Predictions of a model fitted to DFT for real and hypothetical materials

stack of two Ni₂AsTe₂ monolayers / ML-r2SCAN+rVV10 (remark: this method failed a lab check) / separation energy per unit area 0.379 J/m^2
stack of two Sn₂SbTe₂ monolayers / ML-r2SCAN+rVV10 (remark: this method failed a lab check) / separation energy per unit area 0.382 J/m^2
bilayer ScOCl / ML-r2SCAN+rVV10 (remark: this method failed a lab check) / separation energy per unit area 0.209 J/m^2
stack of two Ca₃Cu₂O₄Br₂ monolayers / ML-r2SCAN+rVV10 (remark: this method failed a lab check) / separation energy per unit area 0.301 J/m^2